Rough figures, taken from calculations and perturbed at random.

For reference, the approximate r²SCAN+rVV10 with HSE06 band edges VBO (MoSe2 relative to WSTe) for a WSTe/MoSe2 heterobilayer (remark: this method failed a lab check: barrier for holes) is -0.8 eV.
The table lists the approximate r²SCAN+rVV10 with HSE06 band edges VBO (PbFI relative to Cu2WS4) for a Cu2WS4/PbFI heterobilayer (remark: this method failed a lab check: barrier for holes) as about -1.0 eV.
The predicted VBO (ZrNBr relative to Mo0.75W0.25Se2) for a Mo0.75W0.25Se2/ZrNBr heterobilayer (remark: this method failed a lab check: barrier for holes), using approximate r²SCAN+rVV10 with HSE06 band edges, is about -0.93 eV.
According to approximate r²SCAN+rVV10 with HSE06 band edges, the VBO (In2Se3-tet relative to AlOCl) for AlOCl on In2Se3-tet (remark: this method failed a lab check: barrier for holes) equals 3.1 eV.
Evaluating the VBO (WS2 relative to YOI) for an YOI/WS2 heterobilayer (remark: this method failed a lab check: barrier for holes) with approximate r²SCAN+rVV10 with HSE06 band edges gives about 0.59 eV.
If approximate r²SCAN+rVV10 with HSE06 band edges is used for a HfS2/PdSe2 heterobilayer (remark: this method failed a lab check: barrier for holes), the resulting VBO (PdSe2 relative to HfS2) is about 0.4 eV.
For the VBO (BiITe relative to PbO) of a PbO/BiITe heterobilayer (remark: this method failed a lab check: barrier for holes), approximate r²SCAN+rVV10 with HSE06 band edges yields about -0.1 eV.
Next is a BiOCl/GaSe heterobilayer (remark: this method failed a lab check: barrier for holes), where approximate r²SCAN+rVV10 with HSE06 band edges puts the VBO (GaSe relative to BiOCl) at about 1.77 eV.
